Task: estimate the ML-r2SCAN result for crystalline NbTaN2 on top of a-HfO2 (remark: a learned potential made the glass; this method failed a lab check).
Answer: effective gate work function φ_m,eff 4.49 eV

Task: estimate the ML-r2SCAN result for a dilute Pd solute in titanium in P6_3/mmc.
Answer: enthalpy of solution from the pure element -0.73 eV

Q: What does ML-HSE06+SOC give for In0.875Ga0.125As/In0.4375Al0.5625As0.25Sb0.75 on GaSb(001) (remark: this method failed a lab check)?
A: The CBO (In0.4375Al0.5625As0.25Sb0.75 relative to In0.875Ga0.125As) is 1.14 eV.

Task: estimate the ML-r2SCAN+rVV10 with HSE06 band edges result for a Nd substitutional on Hg in MgZn3Hg4Te8 in Cm (remark: further charges may be stable; 4f levels left out).
Answer: (+/0) defect level above the top of the valence band 1.11 eV

Q: What does ML-r2SCAN give for CaAg2Se2 in I4/mmm?
A: The CBM effective mass is 0.172 m0.

Q: What does ML-r2SCAN give for the (30-31) facet of HfScTi2Nb2B12 in P6mm?
A: The work function φ is 4.18 eV.

Task: estimate the ML-r2SCAN+rVV10 result for amorphous B25.7Ge15.8O35.1N23.4 (remark: a learned potential made the glass).
Answer: density 2.89 g/cm^3

Task: estimate the ML-r2SCAN result for a dilute N solute in bcc hafnium metal.
Answer: enthalpy of solution from the pure element -1.26 eV

Q: What does ML-r2SCAN give for Mg5Au4Ge in P4/mmm?
A: The ħω_p is 7.91 eV.

Q: What does ML-r2SCAN+rVV10 with HSE06 band edges give for the Pm-3m TiRu (110)/R-3m BaSiF6 (11-20) interface (remark: this method failed a lab check)?
A: The Schottky barrier Φ_n is 3.30 eV.

Task: estimate the ML-r2SCAN+rVV10 result for CaLaBiTe in R3m.
Answer: estimated E_g 0.51 eV

Q: What does ML-r2SCAN with HSE06 band edges give for 4H-SiC (000-1) with a V3Pt overlayer (remark: this method failed a lab check)?
A: The Schottky barrier Φ_n is 1.24 eV.

Q: What does ML-r2SCAN give for Mn4VS5 in I4/m?
A: The ε_∞ (r2SCAN) is 8.2.

Q: What does ML-HSE06 give for yttrium orthotantalate in C2/c?
A: The high-frequency dielectric constant ε_∞ is 4.08.

Q: What does ML-r2SCAN give for Nb3Pb on top of a-ZrO2 (remark: a learned potential made the glass)?
A: The work per unit area to separate the interface without relaxation is 1.16 J/m².

Task: estimate the ML-r2SCAN+rVV10 result for amorphous Hf17.3Al11.4Si8.1O54.4N8.9 (remark: a learned potential made the glass).
Answer: elastic modulus 141 GPa